Values estimated by a neural network for real and hypothetical materials (not first-principles results).

ML-r2SCAN+rVV10 run on LaCs₂Sb₄O₁₂F(0001) slab in No. 148 finished: ionization potential = 5.51 eV
ML-r2SCAN meta-GGA run on Mn₂CaO₄(101̄0) slab in No. 174 finished: ionization potential = 4.51 eV